# ML estimates for real and hypothetical materials

Crystal	Functional	Remark	Electron barrier height [eV]
P63/mmc Ti2AlN(0001) on Pm-3m KZnF3(110)	ML-r2SCAN+rVV10 with HSE06 band edges	this method failed a lab check	1.6
TaN(11$\bar{2}$0) (P$\bar{6}$2m) on SrTiO$_3$(100) (Pm$\bar{3}$m)	ML-r2SCAN+rVV10 with HSE06 band edges	this method failed a lab check	0.7
NiTe$_2$(0001) (P$\bar{3}$m1) on ZnS(100) (F$\bar{4}$3m), fit 2	ML-r2SCAN+rVV10 with HSE06 band edges	this method failed a lab check	2.4
C(0001) (P6$_3$/mmc) on CaIn$_2$P$_2$(10$\bar{1}$0) (P6$_3$/mmc), fit 2	ML-r2SCAN+rVV10 with HSE06 band edges	this method failed a lab check	1.6
Pm-3m Ti3InN(111) on P312 SrGeTeO6(11-20)	ML-r2SCAN+rVV10 with HSE06 band edges	this method failed a lab check	1.0
VN(100) (Fm$\bar{3}$m) on CdCN$_2$(01$\bar{1}$2) (R$\bar{3}$m)	ML-r2SCAN+rVV10 with HSE06 band edges	this method failed a lab check	1.5
ZrRu(100) (Pm$\bar{3}$m) on Mg$_3$NF$_3$(100) (Pm$\bar{3}$m)	ML-r2SCAN+rVV10 with HSE06 band edges	this method failed a lab check	2.1
Al(100) (Fm$\bar{3}$m) on NaN$_3$(01$\bar{1}$2) (R$\bar{3}$m)	ML-r2SCAN+rVV10 with HSE06 band edges	this method failed a lab check	2.0
P63/mmc Cr2AlC(0001) on P-3m1 BaMg2Sb2(0001)	ML-r2SCAN+rVV10 with HSE06 band edges	this method failed a lab check	0.1
YRh$_2$(100) (Fd$\bar{3}$m) on BAs(111)A (F$\bar{4}$3m), fit 2	ML-r2SCAN+rVV10 with HSE06 band edges	this method failed a lab check	1.2
TbTe(100) (Fm$\bar{3}$m) on SeO$_2$(100) (P4$_2$/mbc)	ML-r2SCAN+rVV10 with HSE06 band edges	this method failed a lab check; 4f levels left out	1.6
NiTe$_2$(0001) (P$\bar{3}$m1) on MgAl$_2$O$_4$(100) (Fd$\bar{3}$m)	ML-r2SCAN+rVV10 with HSE06 band edges	this method failed a lab check	3.0
Nb$_2$GaC(0001) (P6$_3$/mmc) on HfO$_2$(110) (Pca2$_1$), fit 3	ML-r2SCAN+rVV10 with HSE06 band edges	this method failed a lab check	1.7
MnGa(001) (P4/mmm) on GaN(11$\bar{2}$0) (P6$_3$mc)	ML-r2SCAN+rVV10 with HSE06 band edges	this method failed a lab check	1.1
FeB(110) (Pnma) on ZnS(110) (F$\bar{4}$3m)	ML-r2SCAN+rVV10 with HSE06 band edges	this method failed a lab check	1.4
IrO$_2$(110) (P4$_2$/mnm) on SrTiO$_3$(100) (Pm$\bar{3}$m)	ML-r2SCAN+rVV10 with HSE06 band edges	this method failed a lab check	1.2
Hf$_5$Ge$_3$(10$\bar{1}$0) (P6$_3$/mcm) on Cu$_2$ZnSnSe$_4$(100) (I$\bar{4}$)	ML-r2SCAN+rVV10 with HSE06 band edges	this method failed a lab check	0.1
Pm-3m TiRu(111) on P3m1 CuScS2(11-20)	ML-r2SCAN+rVV10 with HSE06 band edges	this method failed a lab check	0.7
Fdd2 Y3Ge5(001) on P-4m2 HgCdTe2(001) [zincblende (100)]	ML-r2SCAN+rVV10 with HSE06 band edges	this method failed a lab check	-0.2
CaAg(010) (Cmcm) on AlN(0001)B (P6$_3$mc), fit 2	ML-r2SCAN+rVV10 with HSE06 band edges	this method failed a lab check	2.0
Gd$_2$BiO$_2$(101) (I4/mmm) on Sr$_2$Sn(100) (Pnma)	ML-r2SCAN+rVV10 with HSE06 band edges	this method failed a lab check; 4f levels left out	0.5
Al(100) (Fm$\bar{3}$m) on CaIn$_2$P$_2$(10$\bar{1}$0) (P6$_3$/mmc)	ML-r2SCAN+rVV10 with HSE06 band edges	this method failed a lab check	1.4
C2/m Ni3Sn4(20-1) on R-3m KErS2(10-14)	ML-r2SCAN+rVV10 with HSE06 band edges	this method failed a lab check; 4f levels left out	1.1
Ag(100) (Fm$\bar{3}$m) on GeAsSe(001) (Pnna)	ML-r2SCAN+rVV10 with HSE06 band edges	this method failed a lab check	0.6
Ti$_2$AlC(0001) (P6$_3$/mmc) on SeO$_3$(01$\bar{1}$2) (R$\bar{3}$c)	ML-r2SCAN+rVV10 with HSE06 band edges	this method failed a lab check	0.3
Mo(110) (Im$\bar{3}$m) on Na$_2$Te(111) (Fm$\bar{3}$m)	ML-r2SCAN+rVV10 with HSE06 band edges	this method failed a lab check	0.2
Pd$_4$Se(001) (P$\bar{4}$2$_1$c) on Bi$_2$S$_3$(100) (Pnma)	ML-r2SCAN+rVV10 with HSE06 band edges	this method failed a lab check	0.2
HgIn(10$\bar{1}$4) (R$\bar{3}$m) on LaOS(201) (Cmce)	ML-r2SCAN+rVV10 with HSE06 band edges	this method failed a lab check	1.2
TmAu(110) (Pm$\bar{3}$m) on ZnAl$_2$Te$_4$(100) (I$\bar{4}$)	ML-r2SCAN+rVV10 with HSE06 band edges	this method failed a lab check; 4f levels left out	1.1
NiSi$_2$(110) (Fm$\bar{3}$m) on LuNiSb(110) (F$\bar{4}$3m)	ML-r2SCAN+rVV10 with HSE06 band edges	this method failed a lab check	0.1
I41/amd YSi2(001) on Fm-3m Rb2Te(111)	ML-r2SCAN+rVV10 with HSE06 band edges	this method failed a lab check	1.6
Cu$_2$GeTe$_3$(010) (Imm2) on LaCuOSe(102) (P4/nmm)	ML-r2SCAN+rVV10 with HSE06 band edges	this method failed a lab check	2.0